Approximate values: calculated results with some random noise added.

For TiCu2Al on a 4H-SiC(000-1) substrate (remark: this method failed its lab check), approximate r2SCAN with HSE06 band edges gives the p-type Schottky barrier as 1.48 eV.
The table lists the approximate r2SCAN+rVV10 with HSE06 band edges p-type Schottky barrier for single-layer GaTe contacted by NiSi2(111) (remark: this method failed a lab check: a barrier's change between two contacts, against spectra) as 0.94 eV.
Estimated p-type Schottky barrier for P6/mmm LaGa2(10-12) on P21/c NdSe2(100) (remark: this method failed a lab check: a barrier's change between two metals on one substrate; 4f levels left out) (approximate r2SCAN+rVV10 with HSE06 band edges): 0.67 eV.
At the approximate r2SCAN with HSE06 band edges level, the p-type Schottky barrier for TiPdGe on an O-terminated diamond(111) substrate (remark: this method failed its lab check) is 2.69 eV.
Approximate r2SCAN with HSE06 band edges predicts the p-type Schottky barrier for Ni2Ge on an InGaAs2(001) substrate (remark: this method failed a lab check: a barrier's change between two contacts on one III–V crystal; this method failed a lab check: a barrier's change between two nitrides or other such compounds on Si or Ge) to be 0.51 eV.
